Surrogate-model predictions

Crystal; Theory; Remark; Work of separation [J/m²]
Fm-3m Au(110) on F-43m AlAs(100); ML-estimated r2SCAN+rVV10; this method failed a lab check: work of separation; 2
tetragonal ZrO2 (001) covered by cubic YZn (111); ML-estimated r2SCAN+rVV10; this method failed a lab check: work of separation; 1.6
tetragonal FeNi (001) covered by body-centered tetragonal In (101); ML-estimated r2SCAN+rVV10; -; 2.4
cation-ordered rock-salt Li3NbO4 (100) covered by cubic SrS (100); ML-estimated r2SCAN+rVV10; -; 0.5
L12 ThRh3 (110) covered by cubic RuAl (100); ML-estimated r2SCAN+rVV10; -; 5.1
cubic KZnF3 (100) covered by cubic GaAs (100); ML-estimated r2SCAN+rVV10; -; 0.9
hexagonal Ti2AlC (0001) covered by TaN (10-11) (P-62m); ML-estimated r2SCAN+rVV10; -; 4.2
Fm-3m LiH(100) on Pm-3m SrTiO3(100); ML-estimated r2SCAN+rVV10; -; 1.5
trigonal CaZn2As2 (0001) covered by α-Ti2Se (100); ML-estimated r2SCAN+rVV10; this method failed a lab check: work of separation; 1.9
α-B6O (0001) covered by hexagonal Re (10-10); ML-estimated r2SCAN+rVV10; this method failed a lab check: work of separation; 4.8
marcasite-type OsSb2 (010) covered by trigonal CaMg2Sb2 (10-11); ML-estimated r2SCAN+rVV10; -; 0.6
tetragonal PdS (001) covered by tetragonal CrO2 (100); ML-estimated r2SCAN+rVV10; this method failed a lab check: work of separation; 0.9
C15 ScNi2 (110) covered by L21 Co2FeAl (110); ML-estimated r2SCAN+rVV10; -; 3.9
C49 ZrSi2 (010) covered by hexagonal LiPd (10-11); ML-estimated r2SCAN+rVV10; -; 3.5
monoclinic ZrO2 (11-1) covered by monoclinic Y2GeO5 (10-1); ML-estimated r2SCAN+rVV10; -; 1.7
pyroxene-type BiGaO3 (100) covered by monoclinic Pd7Se2 (100); ML-estimated r2SCAN+rVV10; this method failed a lab check: work of separation; 1.2
pyrochlore La2Sn2O7 (100) covered by rhombohedral NdAlO3 (01-12); ML-estimated r2SCAN+rVV10; -; 3.2
orthorhombic SnS (100) covered by rhombohedral CaGa2As2 (11-20); ML-estimated r2SCAN+rVV10; -; 0.5
cubic SrPd2 (111) covered by cubic LuPd (110); ML-estimated r2SCAN+rVV10; -; 2.2
rhombohedral TlBiS2 (0001) covered by β-W (111); ML-estimated r2SCAN+rVV10; this method failed a lab check: work of separation; 1.3
Be(0001) on C(111) (diamond structure); ML-estimated r2SCAN+rVV10; this method failed its lab check; 0.9
P3121 IrGe4(0001) on I-42d ZnGeP2(101); ML-estimated r2SCAN+rVV10; this method failed a lab check: work of separation; 1.6
cubic NbO (100) covered by hexagonal WC (10-11); ML-estimated r2SCAN+rVV10; -; 4.4
R-3m ScAlCO(01-12) on Fm-3m PbTe(100); ML-estimated r2SCAN+rVV10; -; 0.4